Estimates for ideal, clean interfaces

| formula | theory | remark | work of separation [J/m²] |
|---|---|---|---|
| tetragonal CoPt (101) on hexagonal YSi2 (11-20) | ML-r²SCAN+rVV10 | - | 3.12 |
| monoclinic BiO2 (100) on orthorhombic K2SO4 (100) | ML-r²SCAN+rVV10 | - | 0.69 |
| P4/mmm MnIr(101) on Fm-3m La(110) | ML-r²SCAN+rVV10 | - | 2.94 |
| polar orthorhombic hafnia-structured ZrO2 (100)/Ce (001) interface | ML-r²SCAN+rVV10 | this method failed a lab check: a work of adhesion's change between two substrates | 2.16 |
| tetragonal Mo3B2 (100) on tetragonal Mn2Au (110) | ML-r²SCAN+rVV10 | - | 3.56 |
| cubic Pt (100) on orthorhombic CaCl2 (010) | ML-r²SCAN+rVV10 | this method failed a lab check: work of separation | 0.81 |
| P42/mnm IrO2(110) on P212121 KAs(001) | ML-r²SCAN+rVV10 | this method failed a lab check: work of separation | 1.25 |
| hexagonal Mo2GaC (0001) on orthorhombic Cr3C (010) | ML-r²SCAN+rVV10 | - | 6.42 |
| BeO (11−20)/RuAl (110) interface | ML-r²SCAN+rVV10 | this method failed a lab check: a work of adhesion's change between two substrates | 1.05 |
| rhombohedral RbTbSe2 (0001) on cubic GeTe (111) | ML-r²SCAN+rVV10 | - | 0.54 |
| orthorhombic YGe3 (010) on trigonal AgScSe2 (10-12) | ML-r²SCAN+rVV10 | this method failed a lab check: work of separation | 1.61 |
| Im-3m K(110) on P42/mnm MgF2(100) | ML-r²SCAN+rVV10 | this method failed a lab check: work of separation | 0.43 |
| F-43m LiAlSi(100) on Fm-3m SrS(100) | ML-r²SCAN+rVV10 | - | 1.29 |
| Li(110) on TaN-ended Ta2N(10−11) (ε-Fe2N structure) | ML-r²SCAN+rVV10 | this method has passed no lab check, and failed one on pairs that react | 2.13 |
| tetragonal Ti3Ge (110) on cubic YbHg (110) | ML-r²SCAN+rVV10 | - | 2.16 |
| orthorhombic YFeO3 (100) on cubic ZnS (110) | ML-r²SCAN+rVV10 | - | 1.2 |
| Cmcm HfGe2(010) on Fm-3m CaO(100) | ML-r²SCAN+rVV10 | this method failed a lab check: work of separation | 0.87 |
| monoclinic Ni3Sn4 (20-1) on hexagonal ThNi2 (0001) | ML-r²SCAN+rVV10 | - | 3.34 |
| W (110) [Im-3m] on tetragonal Ti3Ge (110) | ML-r²SCAN+rVV10 | - | 4.36 |
| Na2O (110)/Rh (111) interface | ML-r²SCAN+rVV10 | this method failed a lab check: a work of adhesion's change between two substrates | 1.42 |
| trigonal Sc2C (0001) on orthorhombic Ge2ON2 (110) | ML-r²SCAN+rVV10 | this method failed a lab check: work of separation | 3.48 |
| cubic TiTc (110) on orthorhombic ZrSi2 (001) | ML-r²SCAN+rVV10 | - | 4 |
| cubic Au (100) on trigonal SrZn2P2 (10-11) | ML-r²SCAN+rVV10 | this method failed a lab check: work of separation | 1.25 |
| orthorhombic BiCuS2 (001) on cubic InP (100) | ML-r²SCAN+rVV10 | - | 0.74 |